# Approximate values from a learned model (not first-principles results)

Within ML-r²SCAN+rVV10 with HSE06 band edges, 1L GeS in contact with Sb(0001) (remark: this method failed a lab check) is found to have a ΦBn of 1.16 eV.
tetragonal YZrMnAg in P4/mmm, #123 was studied in ML-r2SCAN, where its plasma energy ħω_p equals 3.97 eV.
A Sb antisite on the Ge site in tetragonal ordered Mg0.25Zn0.75GeSb2 in P41, #76 was studied in ML-r²SCAN with HSE06 band edges (remark: further charges may be stable), where its ε(0/-) − Ev equals 0.77 eV.
Within ML-r2SCAN, a-Si0.94Ba0.06O1.052N0.592 (remark: a learned potential made the glass) is found to have a static dielectric constant of 6.22.
Within ML-r2SCAN, a neutral S vacancy in LaSbS3 in P21/m (S-rich) is found to have an E_f of 1.69 eV.
the Ta2AlC–InAlAs2(001) interface was studied in ML-r²SCAN with HSE06 band edges (remark: this method failed a lab check), where its ΦBn equals 0.38 eV.
Within ML-r2SCAN, triclinic Ni9Si in P-1, #2 is found to have a K0 of 220 GPa.
Within ML-r2SCAN, monoclinic Ba2Cu(OH)6 (010) in P21/c, #14 (from the bulk band edges) is found to have an ionization potential of 4.29 eV.